Machine-learning estimates, not calculations

| formula | functional | remark | work of separation W$_{sep}$ [J m⁻²] |
|---|---|---|---|
| film of trigonal Ti$_{2}$O(10$\bar{1}$0) on cubic Rb$_{2}$Se(111) | estimated r2SCAN+rVV10 | this method failed a lab check: work of separation | 1.06 |
| film of cubic Mo$_{3}$Si(111) on tetragonal MoSi$_{2}$(110) | estimated r2SCAN+rVV10 | - | 4.09 |
| film of tetragonal TiAlN$_{2}$(001) [rock salt (100)] on cubic ZrIr$_{3}$(100) | estimated r2SCAN+rVV10 | - | 3.9 |
| Mo(110) on MgTiO3(0001) (ilmenite structure) | estimated r2SCAN+rVV10 | this method failed a lab check: a work of adhesion's change between two substrates | 1.42 |
| film of cubic CoAl(100) on cubic InP(110) | estimated r2SCAN+rVV10 | this method failed a lab check: work of separation | 3.78 |
| film of hexagonal Ru(0001) on cubic La(100) | estimated r2SCAN+rVV10 | - | 3.62 |
| film of MAX-phase Ti$_{2}$AlN(10$\bar{1}$0) on orthorhombic InVO$_{4}$(010) | estimated r2SCAN+rVV10 | this method failed a lab check: work of separation | 1.88 |
| film of cubic C(100) on rock-salt NiO(100) | estimated r2SCAN+rVV10 | - | 1.93 |
| film of A15 Cr$_{3}$Si(110) on NaTl-type LiGa(100) | estimated r2SCAN+rVV10 | - | 3.27 |
| film of CsCl-type PrCd(110) on cubic ZnSe(110) | estimated r2SCAN+rVV10 | this method failed a lab check: work of separation | 1.69 |
| film of MAX-phase Ti$_{2}$AlN(0001) on orthorhombic SnS(100) | estimated r2SCAN+rVV10 | this method failed a lab check: work of separation | 3.06 |
| film of bcc K(100) on monoclinic La$_{2}$Si$_{2}$O$_{7}$(011) | estimated r2SCAN+rVV10 | this method failed a lab check: work of separation | 0.89 |
| anti-CdI2-structured Nb$_{2}$C(01$\bar{1}$1)/Pt$_{3}$Sn(111) interface | estimated r2SCAN+rVV10 | this method has passed no lab check, and failed one on pairs that react | 3.46 |
| film of fcc Pb(111) on orthorhombic BaCO$_{3}$(001) | estimated r2SCAN+rVV10 | this method failed a lab check: work of separation | 0.32 |
| film of orthorhombic SrRuO$_{3}$(100) on cubic Li$_{2}$AgSb(110) | estimated r2SCAN+rVV10 | this method failed a lab check: work of separation | 1.56 |
| film of pyrite-type PdSb$_{2}$(110) on hexagonal Ru(0001) | estimated r2SCAN+rVV10 | - | 2.86 |
| film of cubic SiGe(110) on cubic Rb$_{2}$Se(110) | estimated r2SCAN+rVV10 | - | 0.8 |
| film of tetragonal Ir$_{3}$Si(101) on orthorhombic BaCO$_{3}$(100) | estimated r2SCAN+rVV10 | this method failed a lab check: work of separation | 0.89 |
| I-4 Ni3P(110) on R-3m SnSb2Te4(0001) | estimated r2SCAN+rVV10 | this method failed a lab check: work of separation | 0.96 |
| film of tetragonal MgF$_{2}$(100) on rhombohedral RbLuO$_{2}$(0001) | estimated r2SCAN+rVV10 | - | 0.21 |
| film of bcc Cr(100) on layered LiNbO$_{2}$(0001) | estimated r2SCAN+rVV10 | this method failed a lab check: work of separation | 0.53 |
| I4/mcm W5Si3(110) on P4/nmm ZrSiSe(001) | estimated r2SCAN+rVV10 | - | 1.11 |
| Cmcm ZrSi(010) on I4/mmm NbPd3(001) | estimated r2SCAN+rVV10 | - | 4.93 |
| Fm-3m PrH2(110) on Fm-3m Ir2P(110) | estimated r2SCAN+rVV10 | - | 3.31 |
| film of bcc Cr(100) on tetragonal PrOCl(001) | estimated r2SCAN+rVV10 | this method failed a lab check: work of separation | 0.53 |
| film of cubic HoTl(110) on tetragonal Sr$_{2}$TiO$_{4}$(001) | estimated r2SCAN+rVV10 | this method failed a lab check: work of separation | 1.3 |
| film of tetragonal TaO$_{2}$(100) on orthorhombic NiSi(011) | estimated r2SCAN+rVV10 | - | 1.42 |
| P4/mmm FePt(101) on P63/mcm Zr5Ge3(0001) | estimated r2SCAN+rVV10 | - | 3.28 |
| film of L21 Co$_{2}$FeAl(110) on hexagonal Pt$_{2}$B(0001) | estimated r2SCAN+rVV10 | - | 4.06 |
| film of trigonal Sc$_{2}$C(0001) on orthorhombic Ag$_{3}$Sn(001) | estimated r2SCAN+rVV10 | - | 2.61 |
| film of tetragonal MoO$_{2}$(001) on cubic BAs(110) | estimated r2SCAN+rVV10 | this method failed a lab check: work of separation | 1.54 |
| film of hexagonal SrPd$_{5}$(10$\bar{1}$0) on cubic HfRu(110) | estimated r2SCAN+rVV10 | - | 4.36 |